Machine-learning estimates, not calculations

## Rh₂O₃(001)/SrBi₂O₄(100)
surrogate r2SCAN+rVV10 results
work of separation: 0.77 J m⁻²

## NiGe(001)/Ta₅N₆(101̄0)
surrogate r2SCAN+rVV10 results
work of separation: 2.96 J m⁻²

## As(0001)/ScNi₂(111)
surrogate r2SCAN+rVV10 results
work of separation: 2.28 J m⁻²

## FeNi(001)/CuBS₂(101)
surrogate r2SCAN+rVV10 results
remark: this method failed a lab check: work of separation
work of separation: 2.68 J m⁻²

## V(110) on Mo2N(001) (anti-anatase structure)
surrogate r2SCAN+rVV10 results
remark: this method has passed no lab check, and failed one on pairs that react
work of separation: 4.98 J m⁻²

## NiSi₂(111)/CdBr₂(0001) [4H polytype]
surrogate r2SCAN+rVV10 results
remark: this method failed a lab check: work of separation
work of separation: 0.29 J m⁻²

## BaI₂(101)/TiO₂(101) [P4₂/mnm]
surrogate r2SCAN+rVV10 results
work of separation: 0.45 J m⁻²

## Ama2 Sr2SnS4(010) on Fd-3m Ca2Ta2O7(110)
surrogate r2SCAN+rVV10 results
work of separation: 0.91 J m⁻²

## Im-3m W(100) on Fm-3m ThSe(100)
surrogate r2SCAN+rVV10 results
work of separation: 2.48 J m⁻²

## Nb₅Si₃(100)/TiW(100) [bcc (100)]
surrogate r2SCAN+rVV10 results
work of separation: 4.09 J m⁻²

## Cr₃C₂(101)/hexagonal Si₃N₄(112̄0)
surrogate r2SCAN+rVV10 results
remark: this method failed a lab check: work of separation
work of separation: 4.05 J m⁻²

## InTe(100)/Te(101̄0)
surrogate r2SCAN+rVV10 results
remark: this method failed a lab check: work of separation
work of separation: 0.38 J m⁻²

## YSe(100)/BaNbO₃(100)
surrogate r2SCAN+rVV10 results
work of separation: 1.86 J m⁻²

## rhombohedral MoS₂(0001)/GaSe(0001) [P6₃/mmc]
surrogate r2SCAN+rVV10 results
work of separation: 0.27 J m⁻²

## Bi₂Ir₂O₇(100)/NbGa₃(112)
surrogate r2SCAN+rVV10 results
work of separation: 2.64 J m⁻²

## HfB₂(0001)/ZrB₁₂(111)
surrogate r2SCAN+rVV10 results
work of separation: 8.93 J m⁻²